Surrogate-model predictions

Calculations on a Ge atom occupying a Hf lattice site adjacent to a K interstitial in HfZrO$_{4}$ [Pc, no. 7] (an ordered alloy) with ML-estimated DFT-HSE06 yield a pairing energy for n-type limit, E$_{F}$ = E$_{c}$ (positive if bound) of 0.41 eV.